Estimates, from a fitted model

ML-estimated high-frequency dielectric constant (Ca$_2$V$_3$Ga$_7$S$_{20}$ (calcium vanadium gallium sulfide)): 6.0

ML-estimated dielectric constant (Cl$_3$LaLi$_4$O$_8$): 8.3

ML-estimated cell parameter a (F4RbSm (I41/a)): 5.983 Å

ML-estimated band gap (WSe$_{1.8}$S$_{0.2}$): 1.6 electronvolts

ML-estimated incompressibility (Nb0.2Hf0.8C0.97): 247 GPa

ML-estimated band gap (Cs$_2$Hg$_{0.75}$Cd$_{0.25}$Te$_2$ (cesium mercury cadmium telluride)): 1.9 electronvolts

ML-estimated Young's modulus (Ni$_{0.33}$Co$_{1.67}$B (nickel cobalt boride)): 300 GPa

ML-estimated band gap (cubic Cs$_2$AgBiBr$_{5.02}$I$_{0.98}$ (No. 225)): 2.3 electronvolts